Fm-3m YH2(111) on P213 FeSi(100) / ML-r²SCAN+rVV10 with HSE06 band edges (remark: this method failed a lab check) / n-type SBH 0.8 eV
Fd-3m YNi$_{2}$(111) contact to Fm-3m ThO$_{2}$(111), lattice match 2 / ML-r²SCAN+rVV10 with HSE06 band edges (remark: this method failed a lab check) / n-type SBH 1.6 eV
Fd-3m PrMg$_{2}$(100) contact to P6$_{3}$mc ZnS(0001)A / ML-r²SCAN+rVV10 with HSE06 band edges (remark: this method failed a lab check; 4f levels left out) / n-type SBH 1.1 eV
P2$_{1}$3 CoSi(110) contact to C2/m SrBi$_{2}$O$_{4}$(100) / ML-r²SCAN+rVV10 with HSE06 band edges (remark: this method failed a lab check) / n-type SBH 0.8 eV
P63/mmc Ti2AlC(0001) on I-43d Bi4Si3O12(110) / ML-r²SCAN+rVV10 with HSE06 band edges (remark: this method failed a lab check) / n-type SBH 2.1 eV
P-31m Ta$_{2}$N(10-10) contact to P4$_{2}$/mnm NiF$_{2}$(100) / ML-r²SCAN+rVV10 with HSE06 band edges (remark: this method failed a lab check) / n-type SBH 2.4 eV
Pmmn RuB$_{2}$(001) contact to 6H SiC(0001)B / ML-r²SCAN+rVV10 with HSE06 band edges (remark: this method failed a lab check) / n-type SBH 1.3 eV
Fm-3m Pb(100) contact to Pm-3m CsPbF$_{3}$(100), lattice match 2 / ML-r²SCAN+rVV10 with HSE06 band edges (remark: this method failed a lab check) / n-type SBH 1.4 eV
Fd-3m PrMg$_{2}$(100) contact to I4/mmm K$_{2}$MgH$_{4}$(001) / ML-r²SCAN+rVV10 with HSE06 band edges (remark: this method failed a lab check; 4f levels left out) / n-type SBH 1.3 eV
Cmcm ScGe$_{2}$(010) contact to P-42$_{1}$m AgYTe$_{2}$(100) / ML-r²SCAN+rVV10 with HSE06 band edges (remark: this method failed a lab check) / n-type SBH 0.8 eV
Pbcn W$_{2}$C(101) contact to Pbca ZnSb(001) / ML-r²SCAN+rVV10 with HSE06 band edges (remark: this method failed a lab check) / n-type SBH 0.5 eV
P63/mmc Hf(0001) on Fddd RuAl2(001) / ML-r²SCAN+rVV10 with HSE06 band edges (remark: this method failed a lab check) / n-type SBH 0.7 eV
I-4 Ni$_{3}$P(100) contact to C2/c Ta$_{2}$O$_{5}$(100) / ML-r²SCAN+rVV10 with HSE06 band edges (remark: this method failed a lab check) / n-type SBH 0.7 eV
Pm-3m TiTc(100) contact to P-1 In$_{4}$Sn$_{3}$O$_{12}$(001) / ML-r²SCAN+rVV10 with HSE06 band edges (remark: this method failed a lab check) / n-type SBH -0.7 eV
I4/mcm Ta$_{2}$Ni(101) contact to I4/mmm K$_{2}$MgH$_{4}$(001) / ML-r²SCAN+rVV10 with HSE06 band edges (remark: this method failed a lab check) / n-type SBH 0.8 eV
P4/mmm MnPt(101) contact to Fm-3m MnS(100) / ML-r²SCAN+rVV10 with HSE06 band edges (remark: this method failed a lab check) / n-type SBH 1.4 eV